Machine-learning estimates, not calculations

compound & theory & remark & work per unit area to separate the interface into two free surfaces [J/m^2] \\
\hline
Fm-3m Ni(111) on I4/mmm VNi3(112) & ML-predicted r2SCAN+rVV10 & - & 5.4 \\
P63/mmc MoS2(0001) on Pnma GdScO3(110) & ML-predicted r2SCAN+rVV10 & - & 0.5 \\
film of YZn(110) (Pm-3m) on Cu$_3$Al(100) (Pmmn) & ML-predicted r2SCAN+rVV10 & - & 2.7 \\
film of ScSb(100) (Fm-3m) on NiAl(111) (Pm-3m) & ML-predicted r2SCAN+rVV10 & - & 2.1 \\
film of Ti$_3$InN(100) (Pm-3m) on ScAl$_3$(100) (Pm-3m) & ML-predicted r2SCAN+rVV10 & - & 3.8 \\
film of AuSn$_4$(110) (Ccce) on Ag$_3$PS$_4$(100) (Pmn2$_1$) & ML-predicted r2SCAN+rVV10 & this method failed a lab check: work of separation & 0.8 \\
film of Co$_2$Si(001) (Pnma) on SrH$_2$(100) (Pnma) & ML-predicted r2SCAN+rVV10 & this method failed a lab check: work of separation & 1.6 \\
P63/mmc AlTi4N3(0001) on P42/nmc ZrO2(100) & ML-predicted r2SCAN+rVV10 & this method failed a lab check: work of separation & 2.5 \\
film of Ac(100) (Fm-3m) on BaSrTi$_2$O$_6$(110) (I4mm) [perovskite (100)] & ML-predicted r2SCAN+rVV10 & this method failed a lab check: work of separation & 2.8 \\
film of Nb$_3$Sn(110) (Pm-3n) on PtIn$_2$(110) (Fm-3m) & ML-predicted r2SCAN+rVV10 & - & 3.2 \\
film of WTe$_2$(001) (Pmn2$_1$) on Er(0001) (P6$_3$/mmc) & ML-predicted r2SCAN+rVV10 & - & 2 \\
film of SrNb$_4$O$_6$(001) (P4/mmm) on RhSi(100) (P2$_1$3) & ML-predicted r2SCAN+rVV10 & - & 1.4 \\
film of Pd$_3$B(001) (Pnma) on ScNiBi(110) (F-43m) & ML-predicted r2SCAN+rVV10 & this method failed a lab check: work of separation & 2.6 \\
film of Bi(01-12) (R-3m) on Ta$_5$Si$_3$(110) (I4/mcm) & ML-predicted r2SCAN+rVV10 & - & 2.5 \\
film of LaZn(110) (Pm-3m) on Al(110) (Fm-3m) & ML-predicted r2SCAN+rVV10 & - & 2 \\
film of HfB$_2$(10-11) (P6/mmm) on IrO$_2$(110) (P4$_2$/mnm) & ML-predicted r2SCAN+rVV10 & - & 3.6 \\